Approximate values from a learned model.

Mg2Au (Pnma), (100) surface by ML-DFT (r2SCAN) -> surface energy γ 1.0 J/m^2
BaO3Zr (10-10) surface (R3m) by ML-DFT (r2SCAN) -> surface energy γ 1.3 J/m^2
Mo (0001) surface (R-3m) by ML-r²SCAN+D4 -> surface energy γ 3.4 J/m^2
La4BiSe3 (Pmmm), (112) surface by ML-DFT (r2SCAN) -> surface energy γ 0.5 J/m^2
HgPtS (1 1 1) surface (F-43m) by ML-r²SCAN+rVV10 -> surface energy γ 0.5 J/m^2
Ga3Ni2Rh (1 0 5) surface (P4/mmm) by ML-DFT (r2SCAN) -> surface energy γ 1.3 J/m^2
AcBi2Ca (10-14) surface (R-3m) by ML-DFT (r2SCAN) -> surface energy γ 0.4 J/m^2
AgCl6Cs2Sc (1 1 1) surface (Fm-3m) by ML-DFT (r2SCAN) -> surface energy γ 0.2 J/m^2